Pd<sub>3</sub>RuW<sub>4</sub>O<sub>20</sub> (P6<sub>3</sub>22); ML-r²SCAN+U; first-moment Debye temperature 754 K
Lu<sub>10</sub>Zn<sub>5</sub>Ga<sub>2</sub>Se<sub>17</sub>S<sub>4</sub> (Pm); ML-r²SCAN+rVV10; first-moment Debye temperature 276 K